Estimates for ideal, clean interfaces

| compound | method | remark | work of separation [J/m²] |
|---|---|---|---|
| Sb(0001) on Ta-ended Ta2AlC(0001) (211 MAX structure) | ML-r2SCAN+rVV10 | this method has passed no lab check, and failed one on pairs that react | 1.98 |
| P2_13 ZrOS(110) covered by F-43m VFeSb(110) | ML-r2SCAN+rVV10 | - | 2.1 |